ScHf2TaC4 (R-3m) was studied in ML-r2SCAN, where its rms band velocity at the Fermi level equals 6.88 ×10⁵ m/s.
Within ML-r2SCAN, Ca2Pt4AuGe3 (P-4m2) is found to have an rms band velocity at the Fermi level of 5.48 ×10⁵ m/s.
MgSi3 (Cmmm) was studied in ML-r2SCAN, where its rms band velocity at the Fermi level equals 9.8 ×10⁵ m/s.
Ga2Ni2AgGeAu3 (P1) was studied in ML-r2SCAN, where its rms band velocity at the Fermi level equals 6.35 ×10⁵ m/s.
Within ML-r2SCAN, La3Er2GaPSe3 (F-43m) is found to have an rms band velocity at the Fermi level of 5.02 ×10⁵ m/s.
Y2ON (C2/c) was studied in ML-r2SCAN, where its rms band velocity at the Fermi level equals 8.6 ×10⁵ m/s.
PdCu12Au3 (P4/mmm) was studied in ML-r2SCAN, where its rms band velocity at the Fermi level equals 9.3 ×10⁵ m/s.
Within ML-r2SCAN, Y2Sc3Rh2 (C2/m) is found to have an rms band velocity at the Fermi level of 2.20 ×10⁵ m/s.